Learned estimates of DFT results for real and hypothetical materials:

[ML-r2SCAN+rVV10] PrOI(001) on an Ir(110) substrate: shortest distance across = 2.77 Å
[ML-r2SCAN+rVV10] ZnPtF6(01-12) on a Ho2O2Se(01-11) substrate: shortest distance across = 2.08 Å
[ML-r2SCAN+rVV10] K2MgH4(001) on a ZnGa2S4(100) substrate, coincidence cell 2: shortest distance across = 3.20 Å
[ML-r2SCAN+rVV10] P63/mmc Pt2B(0001) on P213 RuSi(100): shortest distance across = 2.41 Å
[ML-r2SCAN+rVV10] P63/mmc Ti2AlN(0001) on P63/mmc BaAgSb(0001), fit 2: shortest distance across = 3.41 Å
[ML-r2SCAN+rVV10] P4/nmm CaHI(001) on P63/mmc Tc3Pt(0001): shortest distance across = 2.85 Å
[ML-r2SCAN+rVV10] R3m BaTiO3(11-20) on P63mc Al4SiC4(10-10): shortest distance across = 1.68 Å
[ML-r2SCAN+rVV10] R-3m NaLuS2(0001) on Pmn21 Cu2HgSiS4(010): shortest distance across = 2.86 Å
[ML-r2SCAN+rVV10] AlAs(110) on a Sr4As2O(001) substrate: shortest distance across = 2.51 Å
[ML-r2SCAN+rVV10] P4mm PbTiO3(100) on P42/mnm CoF2(100), fit 2: shortest distance across = 1.94 Å
[ML-r2SCAN+rVV10] Hf(0001) on a Rh(110) substrate: shortest distance across = 2.46 Å
[ML-r2SCAN+rVV10] TiSi2(010) [Cmcm] on a V(100) substrate: shortest distance across = 2.39 Å
[ML-r2SCAN+rVV10] P42/mcm AgTaF6(001) on P-3m1 Ti2O(0001): shortest distance across = 2.03 Å
[ML-r2SCAN+rVV10] Ge(100) on an InBO3(10-11) substrate, coincidence cell 2: shortest distance across = 1.88 Å
[ML-r2SCAN+rVV10] ScF3(100) on a Sr4As2O(101) substrate: shortest distance across = 2.30 Å
[ML-r2SCAN+rVV10] rhombohedral Al2O3(01-12) on a BaH2(001) substrate: shortest distance across = 1.77 Å